ML estimates for possibly hypothetical materials (not first-principles results)

We ran ML-DFT (r2SCAN) on orthorhombic SrLaYO₄ [Pca2₁, orthorhombic] and found that its directionally averaged lattice thermal conductivity κ_l at 300 K for a monoisotopic composition (Peierls–Boltzmann equation, r2SCAN) is 3.22 W/mK. When trigonal ZrSeO [P3m1, trigonal] is calculated with ML-r2SCAN+rVV10, the directionally averaged lattice thermal conductivity κ_l at 300 K for a monoisotopic composition (Peierls–Boltzmann equation, r2SCAN) is 13.1 W/mK. We ran ML-r2SCAN+U on monoclinic KMo₂O₂Cl₇ [C2/c, monoclinic] (at 300 K) and found that its lattice thermal conductivity κ_pure of isotopically pure material is 0.49 W/mK. We ran ML-r2SCAN+U on triclinic V₂MoGeO₆ [P1, triclinic] (at 300 K) and found that its lattice thermal conductivity κ_pure of isotopically pure material is 7.6 W/mK. We ran ML-r2SCAN+rVV10 on RbTmTe2 [Pmm2] (at 300 K) and found that its lattice thermal conductivity κ_pure of isotopically pure material is 2.14 W/mK. When monoclinic Cu₂MgZrO₄ [P2/m, monoclinic] (at 300 K) is calculated with ML-r2SCAN+rVV10, the lattice thermal conductivity κ_pure of isotopically pure material is 9.8 W/mK. We ran ML-DFT (r2SCAN) on rhombohedral Rb₂La₇In₁₁O₂₈ [R3̄c, rhombohedral] (at 300 K) and found that its lattice thermal conductivity κ_pure of isotopically pure material is 2.83 W/mK. When triclinic Li₂Se₂ [P1̄, triclinic] (at 300 K) is calculated with ML-r2SCAN+rVV10, the lattice thermal conductivity κ_pure of isotopically pure material is 1.98 W/mK. When hexagonal MgSe [P6₃mc, hexagonal] is calculated with ML-DFT (r2SCAN), the directionally averaged lattice thermal conductivity κ_l at 300 K for a monoisotopic composition (Peierls–Boltzmann equation, r2SCAN) is 25.8 W/mK. When rhombohedral Ni₂FeCo₃O₈ [R3̄m, rhombohedral] (at 300 K) is calculated with ML-r2SCAN+U, the lattice thermal conductivity κ_pure of isotopically pure material is 45 W/mK. When triclinic BaMnTeS₄ [P1̄, triclinic] (temperature: 300) is calculated with ML-DFT (r2SCAN), the directionally averaged lattice thermal conductivity κ_l at 300 K for a monoisotopic composition (Peierls–Boltzmann equation, r2SCAN) is 1.02 W/mK. We ran ML-DFT (r2SCAN) on Zr3SnMo8O32 [C2] (at 300 K) and found that its lattice thermal conductivity κ_pure of isotopically pure material is 1.31 W/mK.